Properties predicted by machine learning:

ML-r²SCAN gives Rb2LuNpO6 (space group Fm-3m) a predicted VBM–CBM gap of 1.21 eV.